# Approximate values from a learned model for known or invented materials (not simulated directly)

According to ML-r²SCAN, CNZr6 (11-24) [No. 163] has a surface energy per unit area of 1.93 J m-2.
According to ML-r²SCAN, PdZr/amorphous HfO2, interfacial oxygen 2 nm⁻² (remark: a learned potential made the glass; this method failed a lab check) has an effective work function of 3.72 eV.
According to ML-r²SCAN+rVV10, ordered Ba0.5Sr0.5GeSe3 [No. 121] has a formation energy of -1.18 eV per atom.
According to ML-r²SCAN, CuTa (1 0 0) [No. 129] has a vacuum work function of 3.98 eV.
At the ML-r²SCAN level, C23H32N4 [P1] shows an average linear thermal expansivity at room temperature of 26.1 ×10⁻⁶ K⁻¹.
According to ML-r²SCAN with HSE06 band edges, substitutional lithium on the magnesium site (Li(Mg)) in C2MgO5 [No. 63] (remark: further charges may be stable) has an acceptor ionization energy (0/-) of 2.04 eV.
At the ML-r²SCAN+rVV10 with HSE06 band edges level, C on In's site in Bi3InSn2Se8 [C2/m] (remark: further charges may be stable) shows an acceptor ionization energy (0/-) of 0.27 eV.
According to ML-r²SCAN+rVV10 with HSE06 band edges, the 1T-TaS2/SnS2 monolayer junction (remark: this method failed a lab check) has an n-type Schottky barrier of 0.36 eV.